Estimates, from a fitted model

# ML-estimated atomic volume Ω [Å³]; ML-estimated thermal conductivity [W m⁻¹ K⁻¹]
GeSbAu 23.4, 2.79
lanthanum terbium chloride (LaTbCl4) 27.3, 1.31
KDyH2S2O9 12.66, 1.30
NaAlH8N4 9.58, 2.33
Rb2Zn5Tl4Se2O12 17.90, 0.87
Ho-Ag-Bi compound HoAgBi 25.1, 1.50
barium silver zirconium fluoride (BaAgZrF7) 14.69, 0.65
Na-Cu-Rh compound NaCu4Rh2 14.05, 40.9
Sc2SiNi3 13.90, 21.0
C2Br2O3 (space group No. 148) 19.44, 2.01
Nd4Bi4H2SO16 14.37, 0.93
ReH8Cl6N2 14.31, 1.42
holmium manganese boride (HoMnB4) (space group No. 55) 9.60, 15.7
Cs4SrGe2O7 20.9, 0.85
Ag3VMo3H4O15 12.28, 0.89
Ba2VAs2O9 15.44, 1.77
Pr3Si2O8Br 14.51, 1.89
CeSeF 20.5, 2.47
Ca6Zr6Ni3O5 (space group P-4) 18.32, 4.75
K6Al2Sn3As2P4 28.6, 1.29
RbNaI4O12 16.45, 0.87
CdHg4C6N6O6Br4 19.52, 0.96
nickel gold bromide (NiAu2Br8) (space group No. 14) 29.1, 0.57
SrGe2H2O4 14.38, 1.60